Surrogate-model predictions

formula & system & functional & remark & result \\
\hline
m-HfO$_{2}$ & vanadium at an interstitial site paired with vanadium at an interstitial site & estimated HSE06 hybrid DFT & shallow levels aren't counted & (+6/+4) level relative to the valence band maximum 1.89 eV \\
4H-SiC & P replacing C paired with Pt replacing Si & ML-estimated HSE06 hybrid DFT & - & pair binding energy ((P$_\text{C}$–Pt$_\text{Si}$)$^{0}$ from P$_\text{C}^{+1}$ + Pt$_\text{Si}^{-1}$, > 0 is attractive) 1.04 eV \\